Surrogate-model predictions

Calculations on YGa<sub>2</sub>(0001) [P6/mmm] deposited on SrGd<sub>2</sub>O<sub>4</sub>(001) [Pnma] with surrogate r2SCAN+rVV10 (remark: this method failed a lab check: work of separation) yield a work of separation (WoS) of 1.86 J/m2. With surrogate r2SCAN+rVV10, we obtain for MnBi(10-10) [P6<sub>3</sub>/mmc] deposited on Sr(0001) [P6<sub>3</sub>/mmc] a work of separation (WoS) of 1.44 J/m2. Calculations on the cubic perovskite-type SrMoO<sub>3</sub>(110)/Be(0001) interface with surrogate r2SCAN+rVV10 (remark: this method has passed no lab check, and failed one on pairs that react) yield an interfacial cleavage energy of 2.15 J/m2. With surrogate r2SCAN+rVV10, we obtain for ZnAl<sub>2</sub>Se<sub>4</sub>(100) [I-4] deposited on ZrSe<sub>3</sub>(001) [P2<sub>1</sub>/m] a work of separation (WoS) of 0.17 J/m2. Calculations on ZrO<sub>2</sub>(101) [P4<sub>2</sub>/nmc] deposited on BN(110) [F-43m] with surrogate r2SCAN+rVV10 yield a work of separation (WoS) of 1.44 J/m2. Calculations on LiPd(0001) [P-6m2] deposited on Sm<sub>2</sub>O<sub>2</sub>S(01-11) [P-3m1] with surrogate r2SCAN+rVV10 (remark: this method failed a lab check: work of separation) yield a work of separation (WoS) of 1.67 J/m2. Calculations on Pm-3m HoMg(100) on P4/mmm TiAl(101) with surrogate r2SCAN+rVV10 yield a work of separation (WoS) of 2.56 J/m2. With surrogate r2SCAN+rVV10, we obtain for CuAl(11-2) [C2/m] deposited on Na(100) [Im-3m] a work of separation (WoS) of 1.15 J/m2. Calculations on MgAg(110) [Pm-3m] deposited on SnO<sub>2</sub>(100) [P4<sub>2</sub>/mnm] with surrogate r2SCAN+rVV10 (remark: this method failed a lab check: work of separation) yield a work of separation (WoS) of 2.22 J/m2. Calculations on ZnSe(110) [F-43m] deposited on Ag<sub>2</sub>ZnSnS<sub>4</sub>(001) [I-42m] with surrogate r2SCAN+rVV10 yield a work of separation (WoS) of 0.37 J/m2. With surrogate r2SCAN+rVV10, we obtain for Pd<sub>3</sub>Sn(100) [Pm-3m] deposited on PtTe(0001) [R-3m] a work of separation (WoS) of 2.02 J/m2. With surrogate r2SCAN+rVV10, we obtain for P63/mmc Co(10-10) on Cmcm CrB(010) a work of separation (WoS) of 5.02 J/m2.